Rough figures, taken from calculations and perturbed at random

* o-HfO2 in No. 29, pair made of magnesium incorporated on the hafnium sublattice and tantalum incorporated on the hafnium sublattice: approximate HSE06 (remark: some electrons of Mg_Hf–Ta_Hf(-7) may be the host's own; Mg_Hf–Ta_Hf(-7) may not be converged; some electrons of Ta_Hf(-5) may be the host's own; Ta_Hf(-5) may not be converged) Eb for (Mg_Hf-Ta_Hf)⁻⁷ formed from Mg_Hf⁻² + Ta_Hf⁻⁵ (energy cost of separating the pair) -1.33 eV